Rough figures, taken from calculations and perturbed at random.

The binding energy of the solute-vacancy pair (positive when bound) for vacancy-assisted diffusion of substitutional titanium on rhodium sites in Rh, according to approximate r2SCAN, is about -0.10 eV.
What does approximate r2SCAN give for the Ea for diffusion of vacancy-assisted diffusion of substitutional zinc on silver sites in Ag? about 1.60 eV.
When In2Se3-tet on MoSe2 is treated with approximate r²SCAN+rVV10 with HSE06 band edges, the conduction band offset ΔEc (positive if lower in MoSe2) is -0.5 eV.
Property: complex binding energy for (C_N–Mg_B)^1- formed from C_N^0 + Mg_B^1- (positive = bound); system: the Mg_B-C_N complex in h-BN (P6_3/mmc, no. 194) (remark: C_N–Mg_B(-1) has rearranged away from the named sites); approximate HSE06 value: about 0.6 eV.
The approximate r²SCAN (VASP, relaxed) prediction for the electron barrier height shift of P for Si in plane 3 (site 2, with 1 Ge and 3 Si as neighbours) at a contact of amorphous Ti0.50(Si,Ge)0.50 on Si0.5Ge0.5, sample 4 is about -0.1 eV.
In this work, the impurity segregation energy (interface minus bulk Al0.5Ga0.5As) for interfacial Mg occupying Al or Ga lattice sites in the Al0.5Ga0.5As/GaAs(001) heterostructure (0.78×10¹⁴ cm⁻²) at the approximate r2SCAN level is -0.06 eV.
Our approximate r²SCAN+rVV10 with HSE06 band edges estimate of the valence band offset ΔEv (positive if lower in SrSi6N8) for rhombohedral MoS2 (0001)/SrSi6N8 (010) is about 1.1 eV.
